Estimated by a model fitted to DFT

* theta-aluminium oxide (C2/m), substitutional Zn on the Al site paired with Na in an interstitial position: ML-estimated HSE06 binding energy (positive if they attract) (Zn_Al(-1) + Na_i(+1) → Zn_Al–Na_i(0)) 0.83 eV
* β-carborundum, substitutional Zn on the Si site paired with H in an interstitial position: ML-HSE06 binding energy (positive if they attract) (Zn_Si(-1) + H_i(+1) → Zn_Si–H_i(0)) 1.71 eV
* 2H-molybdenum(IV) sulfide, substitutional Re on the Mo site paired with Ni in an interstitial position: surrogate HSE06 binding energy (positive if they attract) (between neutral defects) 0.09 eV
* beta-trisilicon tetranitride (P63/m), substitutional In on the Si site paired with H in an interstitial position: ML-predicted HSE06 binding energy (positive if they attract) (In_Si(-1) + H_i(+1) → In_Si–H_i(0)) 1 eV
* zinc-blende gallium monoarsenide (F-43m), substitutional Be on the Ga site paired with substitutional In on the Ga site: ML-HSE06 binding energy (positive if they attract) (Fermi level at the valence band's top) 0.02 eV
* ordered Hf0.5Zr0.5O2 (Pc), substitutional Ca on the Zr site paired with substitutional Na on the Hf site, an ordered alloy: ML-HSE06 (remark: shallow levels aren't counted) transition level above valence band (-3/-5) 2.06 eV
* monoclinic HfO2 (P21/c), Ba on Hf's site next to Mo on Hf's site: ML-estimated HSE06 binding energy (positive if they attract) (Ba_Hf(-2) + Mo_Hf(-1) → Ba_Hf–Mo_Hf(-3)) -0.31 eV
* anatase TiO2 (I41/amd), Hf on Ti's site next to S on O's site: surrogate HSE06 binding energy (positive if they attract) (Fermi level at mid-gap) -0.15 eV